{"compound": "BiLa5Te4", "space_group": "I4/m", "method": "ML-r2SCAN+rVV10", "E_coh per atom [eV atom⁻¹]": 5.11}
{"compound": "Ni4PdZn5", "space_group": "P4/mmm", "method": "ML-DFT (r2SCAN)", "E_coh per atom [eV atom⁻¹]": 3.31}
{"compound": "Li11CoGa4", "space_group": "P-43m", "method": "ML-DFT (r2SCAN)", "E_coh per atom [eV atom⁻¹]": 2.25}
{"compound": "BaIrAl4", "space_group": "Cmcm", "method": "ML-DFT (r2SCAN)", "E_coh per atom [eV atom⁻¹]": 4.38}
{"compound": "LaGaIr", "space_group": "C2/m", "method": "ML-DFT (r2SCAN)", "E_coh per atom [eV atom⁻¹]": 5.52}
{"compound": "LaCr3Si2B5", "space_group": "I-42m", "method": "ML-DFT (r2SCAN)", "E_coh per atom [eV atom⁻¹]": 5.32}
{"compound": "InZn14Al", "space_group": "Amm2", "method": "ML-DFT (r2SCAN)", "E_coh per atom [eV atom⁻¹]": 1.67}
{"compound": "Cs2CaMgMn2Sb4", "space_group": "P42/mcm", "method": "ML-DFT (r2SCAN)", "E_coh per atom [eV atom⁻¹]": 2.79}
{"compound": "Co15Fe2Mg", "space_group": "P4/nmm", "method": "ML-DFT (r2SCAN)", "E_coh per atom [eV atom⁻¹]": 4.55}
{"compound": "Na6FP2Te3", "space_group": "C2/m", "method": "ML-r2SCAN+rVV10", "E_coh per atom [eV atom⁻¹]": 2.94}
{"compound": "La2Sc2Ir5Os2", "space_group": "Fm-3m", "method": "ML-DFT (r2SCAN)", "E_coh per atom [eV atom⁻¹]": 6.72}
{"compound": "Gd3SnAs3Se6", "space_group": "P4/nmm", "method": "ML-r2SCAN+rVV10", "E_coh per atom [eV atom⁻¹]": 4.49}
{"compound": "ZrTi14Ga6Co12", "space_group": "R3m", "method": "ML-DFT (r2SCAN)", "E_coh per atom [eV atom⁻¹]": 4.81}
{"compound": "Sr9Cu4Ru2Pt12", "space_group": "C2/m", "method": "ML-DFT (r2SCAN)", "E_coh per atom [eV atom⁻¹]": 4.81}
{"compound": "La3Ir2Ga3", "space_group": "Cmcm", "method": "ML-DFT (r2SCAN)", "E_coh per atom [eV atom⁻¹]": 5.12}
{"compound": "FBTe2", "space_group": "I-42d", "method": "ML-r2SCAN+rVV10", "E_coh per atom [eV atom⁻¹]": 3.77}
{"compound": "LaNb2Zn2B", "space_group": "P4/mmm", "method": "ML-DFT (r2SCAN)", "E_coh per atom [eV atom⁻¹]": 4.65}
{"compound": "arsenic dioxide", "space_group": "P1", "method": "ML-r2SCAN+rVV10", "E_coh per atom [eV atom⁻¹]": 4.13}
{"compound": "Sr2RhTa", "space_group": "R3m", "method": "ML-DFT (r2SCAN)", "E_coh per atom [eV atom⁻¹]": 4.36}
{"compound": "La2RhIr4Ge4", "space_group": "Fmmm", "method": "ML-DFT (r2SCAN)", "E_coh per atom [eV atom⁻¹]": 6.03}
{"compound": "Mg9In21Si2Pd", "space_group": "P-4m2", "method": "ML-DFT (r2SCAN)", "E_coh per atom [eV atom⁻¹]": 2.49}
{"compound": "BaPdPb", "space_group": "Pnma", "method": "ML-DFT (r2SCAN)", "E_coh per atom [eV atom⁻¹]": 3.65}
{"compound": "GaSn4Se6", "space_group": "Cc", "method": "ML-r2SCAN+rVV10", "E_coh per atom [eV atom⁻¹]": 3.42}
{"compound": "Na11KRh6F36", "space_group": "P3", "method": "ML-DFT (r2SCAN)", "E_coh per atom [eV atom⁻¹]": 3.78}
{"compound": "V12H9CdN3O4", "space_group": "P-1", "method": "ML-r2SCAN+rVV10", "E_coh per atom [eV atom⁻¹]": 4.77}
{"compound": "La8H18Mn2Cl4N2O6", "space_group": "P21/c", "method": "ML-r2SCAN+rVV10", "E_coh per atom [eV atom⁻¹]": 4.48}
{"compound": "Fe2V3Ga4", "space_group": "P21/c", "method": "ML-DFT (r2SCAN)", "E_coh per atom [eV atom⁻¹]": 4.06}
{"compound": "V2AgGe2", "space_group": "C2/m", "method": "ML-DFT (r2SCAN)", "E_coh per atom [eV atom⁻¹]": 4.09}
{"compound": "PNbC2", "space_group": "R-3m", "method": "ML-DFT (r2SCAN)", "E_coh per atom [eV atom⁻¹]": 6.29}
{"compound": "Y6Nb4Zn18Ir5Ru5", "space_group": "Immm", "method": "ML-DFT (r2SCAN)", "E_coh per atom [eV atom⁻¹]": 4.23}
{"compound": "Sr7Ta6O21", "space_group": "P63mc", "method": "ML-DFT (r2SCAN)", "E_coh per atom [eV atom⁻¹]": 6.78}
{"compound": "K2PaBr6", "space_group": "Immm", "method": "ML-DFT (r2SCAN)", "E_coh per atom [eV atom⁻¹]": 3.62}